# Neural-network predictions for known or invented materials (not first-principles results)

* Sc₅SiP₄ [Cmcm]: ML-r2SCAN predicted band gap 0.0 eV
* Pm-3m AuZn(110) on P-3m1 BaMg2Sb2(10-11): ML-r²SCAN+rVV10 with HSE06 band edges (remark: this method failed a lab check) electron barrier 0.6 eV
* Fe₂ZnF₈ [C2]: ML-HSE06 electronic permittivity 2.5
* SrAl2CoAs [I4mm]: ML-r2SCAN bulk modulus 71 GPa
* Rh₈ScLa₃ [R3m], Sc–La exchange defect, charge: 0: ML-r2SCAN energy to exchange two nearby atoms 0.0 eV
* Al₂Ni₆La₃ [Im3̄m]: ML-r2SCAN resistivity at 300 K 112 μΩ cm
* rutile-type MgF₂(110)/Ti(0001) interface: ML-r²SCAN+rVV10 with HSE06 band edges electron barrier 2.4 eV
* In₃Ag₂Mg [P4̄m2]: ML-r2SCAN shear modulus 18 GPa
* glassy Si₀.₆₄Mg₀.₂₈Ti₀.₀₈O₁.₇₂: ML-r2SCAN (remark: a learned potential made the glass) predicted gap with tail states 3.2 eV
* Pd(111)/ZnO(112̄0) contact: ML-r²SCAN+rVV10 with HSE06 band edges (remark: this method failed a lab check) electron barrier 0.6 eV
* Sc5Pd6In [Immm], (130) surface: ML-r2SCAN surface energy 1.3 J/m2
* a-Zr₀.₆Sm₀.₄O₁.₈ on top of Ga₂AsSb: ML-r²SCAN with hybrid band edges (remark: a learned potential made the glass; this method failed a lab check; 4f levels left out) electron barrier 2.2 eV
* glassy silicon yttrium oxynitride (Si₀.₉₁Y₀.₀₉O₀.₆₀₂N₀.₉₀₂): ML-r²SCAN with HSE06's shift (remark: a learned potential made the glass; this method failed a lab check) predicted Tauc gap 4.7 eV
* Mo₂C(010)/cubic CuI(110) contact: ML-r²SCAN+rVV10 with HSE06 band edges (remark: this method failed a lab check) electron barrier 1.5 eV
* HfO₂(210) (polar orthorhombic hafnia type)/Ga(010) interface: ML-r²SCAN+rVV10 (remark: this method failed a lab check) work of separation 1.0 J/m²
* CuSm₂S [Cmcm]: ML-r2SCAN shear modulus 35 GPa
* a-Co₀.₄₆La₀.₃₁Nb₀.₂₃: ML-r2SCAN (remark: a learned potential made the glass) density 7.6 g/cm³
* Pt-terminated delafossite-type PtCoO₂(0001)/Zn(0001) interface: ML-r²SCAN+rVV10 (remark: this method failed a lab check) work of separation 4.1 J/m²
* a-SiO₂/(Y,Lu)Ox/a-HfO₂ (Y:Lu = 50:50 in the interlayer): ML-r2SCAN (remark: a learned potential made the glass; this method failed a lab check; the HfO2 is largely crystalline) threshold shift -0.31 V
* Ir₂WB [P4/mmm]: ML-r2SCAN predicted band gap 0.0 eV
* NbO₅As [Pnma]: ML-r²SCAN+rVV10, averaged at 300 K mean hole mass 2.9 mₑ
* GaCdCuS₃ [Cm], cadmium-site samarium: ML-r²SCAN with HSE06 band edges (remark: further charges may be stable; 4f levels left out) transition level above valence band (0/-1) 1.6 eV
* La6PO5 [C2/m]: ML-r²SCAN+rVV10 shear modulus 60 GPa
* amorphous Al30Hf29Ta27Ti14 oxide: ML-r²SCAN+rVV10 (remark: a learned potential made the glass) Young's modulus 127 GPa
* BL CsHg₅Cl₁₁: ML-r²SCAN+rVV10 (remark: this method failed a lab check) work of separation 0.38 J/m²
* Pt15FeSe16 [P321]: ML-r2SCAN bulk modulus 113 GPa
* amorphous Al62Te38 oxide: ML-r²SCAN+rVV10 (remark: a learned potential made the glass) Young's modulus 87 GPa
* (001) Ru₂ScP₂ surface [I4/mmm]: ML-r2SCAN work function 3.0 eV
* a-Hf₀.₆Ti₀.₄O₂ on top of GaN: ML-r²SCAN with hybrid band edges (remark: a learned potential made the glass; this method failed a lab check) electron barrier 1.1 eV
* ScYOSe₂ [Pnma]: ML-r²SCANh predicted band gap 2.4 eV
* ordered Ga₀.₅Al₀.₅N [Pmc2₁], gallium-site gold, in the growth limit that most favours this defect: ML-r²SCAN with HSE06 band edges (remark: further charges may be stable) formation energy with Fermi level in mid gap 6.3 eV
* CoSb₃P₆O₂₄ [P1], P–Co exchange defect, charge: 0: ML-r²SCAN+U energy to exchange two nearby atoms 2.7 eV